Estimated by a model fitted to DFT

Compound, Space group, Case, Functional, Result
YOF, R-3m, "Nb interstitial, q = 0, rhombohedral", ML-HSE06, migration barrier 1.91 eV
TiC, -, "F_Ti + V_Ti complex, rock-salt", ML-estimated r2SCAN, rate-limiting migration barrier 5.17 eV
MgO, Fm-3m, "Ti on interstitial sites carrying total charge 0, rock-salt", estimated HSE06, long-range migration barrier 1.03 eV
SiC, F-43m, "Zn hopping via vacancies, 3C, on Si's site, paired with a vacancy of Si, charge -2", ML-predicted r2SCAN, migration barrier 3.87 eV
cubic BN, -, "Br substituting N and migrating via a N vacancy, q = +1", ML-HSE06, energy barrier for diffusion (excluding formation) 7.72 eV
CdTe, F-43m, "vacancy-mediated S diffusion, zinc-blende, on Te's site, paired with a vacancy of Te, charge +2", estimated HSE06, migration barrier 1.13 eV
β-Ga2O3, -, mobile interstitial Ni carrying total charge 0, ML-HSE06, migration barrier 0.38 eV
garnet Y3Al5O12, -, Ru_int^+3, surrogate r2SCAN, migration barrier 1.35 eV
ZnSe, -, "+1 state of Sb in interstitial configuration, zinc-blende", ML-predicted r2SCAN, long-range migration barrier 0.66 eV
tetragonal ZrO2, -, Sb in interstitial configuration [+1], surrogate r2SCAN, hopping barrier for long-range diffusion 1.26 eV
ZrSiO4, I41/amd, "interstitial As [-1], zircon-type", surrogate HSE06, migration energy 0.64 eV
"hafnon, HfSiO4", -, Re atom at an interstitial site [+3], estimated r2SCAN, long-range migration barrier 1.32 eV
C, -, "+1 state of the Cr interstitial, diamond-cubic", ML-estimated HSE06, migration barrier 1.93 eV
Ru, -, "vacancy-mediated Cu_Ru (V_Ru partner), hcp", ML-predicted r2SCAN, migration barrier 2.09 eV
SiO2, -, "mobile interstitial Al in the 0 charge state, α-quartz", ML-estimated HSE06, rate-limiting migration barrier 0.87 eV
GaP, F-43m, "migration of interstitial Se, zinc-blende, charge 0", surrogate r2SCAN, migration barrier 1 eV